Rough figures, taken from calculations and perturbed at random

{"compound": "diamond cubic Si", "space_group": "Fd-3m", "system": "Pt on Si's site next to interstitial C", "method": "approximate hybrid DFT (HSE06)", "remark": "Pt_Si–C_i can rearrange into a lower defect; at or just beyond a band edge in HSE06", "transition level above valence band (-1/-2) [eV]": 1.2}
{"compound": "bixbyite yttrium(III) oxide", "system": "Al-for-Y substitution", "method": "approximate hybrid DFT (HSE06)", "transition level above valence band (+1/0) [eV]": 0.63}
{"compound": "wurtzite GaN", "space_group": "P63mc", "system": "O on N's site next to interstitial N", "method": "approximate hybrid DFT (HSE06)", "remark": "O_N–N_i(-2) has rearranged away from the named sites", "transition level above valence band (0/-2) [eV]": 3.06}
{"compound": "monoclinic gallia", "system": "Zn-for-Ga substitution adjacent to a Ti-for-Ga substitution", "method": "approximate hybrid DFT (HSE06)", "transition level above valence band (+1/0) [eV]": 0.85}